Estimates for ideal, clean interfaces

Formula & Functional & Remark & Result \\
\hline
cubic sodium(111)/orthorhombic ZrPtGe(101) interface & surrogate r2SCAN+rVV10 & - & ideal work of separation (W_sep) 1.42 J m-2 \\
hexagonal niobium diselenide (0001)/trigonal Mg4Nb2O9(0001) interface & surrogate r2SCAN+rVV10 & this method failed a lab check: work of separation & ideal work of separation (W_sep) 0.6 J m-2 \\
orthorhombic Cu3Al(021)/cubic lanthanum dihydride (111) interface & surrogate r2SCAN+rVV10 & - & ideal work of separation (W_sep) 1.9 J m-2 \\
orthorhombic Ti3B4(001)/hexagonal Mo2GaC(10-10) interface & surrogate r2SCAN+rVV10 & - & ideal work of separation (W_sep) 4 J m-2 \\
orthorhombic nickel diantimonide (110)/tetragonal zinc tin arsenide (110) interface & surrogate r2SCAN+rVV10 & this method failed a lab check: work of separation & ideal work of separation (W_sep) 1.29 J m-2 \\
tetragonal Ta2Ni(110)/tetragonal tellurium dioxide (101) interface & surrogate r2SCAN+rVV10 & this method failed a lab check: work of separation & ideal work of separation (W_sep) 4.93 J m-2 \\
P6/mmm TaB2(10-12) on Fm-3m HoS(100) & surrogate r2SCAN+rVV10 & - & ideal work of separation (W_sep) 2.16 J m-2 \\
cubic thorium(100)/cubic TmIn3(110) interface & surrogate r2SCAN+rVV10 & - & ideal work of separation (W_sep) 2.21 J m-2 \\
sodium(110)/barium sulfate (100) interface & surrogate r2SCAN+rVV10 & this method failed a lab check: a work of adhesion's change between two substrates & separation work 0.69 J m-2 \\
tetragonal titanium diantimonide (112)/hexagonal cobalt(10-11) interface & surrogate r2SCAN+rVV10 & - & ideal work of separation (W_sep) 3.04 J m-2 \\
tantalum(110)/iridium oxide (101) interface & surrogate r2SCAN+rVV10 & this method has passed no lab check, and failed one on pairs that react & separation work 5.6 J m-2 \\
P63/mmc Ti(10-11) on I-4 ZnIn2Se4(100) & surrogate r2SCAN+rVV10 & this method failed a lab check: work of separation & ideal work of separation (W_sep) 2.36 J m-2 \\